## Sb2Te3(0001)/SrMg2As2(0001) junction
ML-r2SCAN+rVV10 results
remark: this method failed a lab check
work of separation: 0.4 J/m²

## Ta2O5(100)/CaB2O4(001) junction
ML-r2SCAN+rVV10 results
remark: this method failed a lab check
work of separation: 0.8 J/m²

## Th(111)/Cu(111) junction, coincidence cell 2
ML-r2SCAN+rVV10 results
remark: this method failed a lab check
work of separation: 3.0 J/m²

## 4H SiC(0001)B/Bi2GeTe4(0001) junction
ML-r2SCAN+rVV10 results
remark: this method failed a lab check
work of separation: 0.9 J/m²

## CaO(100)/Cs2PbCl6(110) junction
ML-r2SCAN+rVV10 results
remark: this method failed a lab check
work of separation: 0.3 J/m²

## P-3m1 MgI2(0001) on Fm-3m TiN(100)
ML-r2SCAN+rVV10 results
remark: this method failed a lab check
work of separation: 0.4 J/m²

## AlP(110)/HfTe2(0001) junction
ML-r2SCAN+rVV10 results
remark: this method failed a lab check
work of separation: 0.3 J/m²

## BaHCl(001)/SrO(100) junction
ML-r2SCAN+rVV10 results
remark: this method failed a lab check
work of separation: 0.3 J/m²

## NbGe2(0001)/Te2O5(001) junction
ML-r2SCAN+rVV10 results
remark: this method failed a lab check
work of separation: 1.7 J/m²

## Fe3Al2Si4(010)/MgAl2O4(110) junction
ML-r2SCAN+rVV10 results
remark: this method failed a lab check
work of separation: 1.9 J/m²

## BiCuS2(001)/trigonal SiO2(10-10) junction
ML-r2SCAN+rVV10 results
remark: this method failed a lab check
work of separation: 1.3 J/m²

## BeP2(11-1)/MoSe2(0001) junction
ML-r2SCAN+rVV10 results
remark: this method failed a lab check
work of separation: 0.3 J/m²

## Na2HgO2(110)/ferroelectric orthorhombic HfO2(110) junction
ML-r2SCAN+rVV10 results
remark: this method failed a lab check
work of separation: 1.4 J/m²

## LuNbO4(010)/NiSi3P4(100) junction
ML-r2SCAN+rVV10 results
remark: this method failed a lab check
work of separation: 0.5 J/m²

## P63/mmc AuSn(10-11) on P63/mmc Sc2O2S(0001)
ML-r2SCAN+rVV10 results
remark: this method failed a lab check
work of separation: 0.6 J/m²

## CuAu3(110)/BaNbO3(110) junction
ML-r2SCAN+rVV10 results
remark: this method failed a lab check
work of separation: 1.7 J/m²

## K3OI(100)/SiO2(100) [I-42d] junction
ML-r2SCAN+rVV10 results
remark: this method failed a lab check
work of separation: 2.3 J/m²

## 4H SiC(0001)B/Ni2In3(10-10) junction
ML-r2SCAN+rVV10 results
remark: this method failed a lab check
work of separation: 3.1 J/m²

## R-3m Bi2Te2Se(0001) on P21/c La2SiO5(100)
ML-r2SCAN+rVV10 results
remark: this method failed a lab check
work of separation: 0.3 J/m²

## Si(111)/WS2(0001) junction
ML-r2SCAN+rVV10 results
remark: this method failed a lab check
work of separation: 0.6 J/m²

## InN(10-10)/hexagonal MoS2(0001) junction
ML-r2SCAN+rVV10 results
remark: this method failed a lab check
work of separation: 0.5 J/m²

## Gd2BiO2(101)/Rb2O(110) junction, coincidence cell 3
ML-r2SCAN+rVV10 results
remark: this method failed a lab check
work of separation: 1.1 J/m²

## ZnGeN2(010)/BaSnO3(100) junction
ML-r2SCAN+rVV10 results
remark: this method failed a lab check
work of separation: 2.4 J/m²

## Bi2Te2Se(0001)/Ge(111) junction
ML-r2SCAN+rVV10 results
remark: this method failed a lab check
work of separation: 0.7 J/m²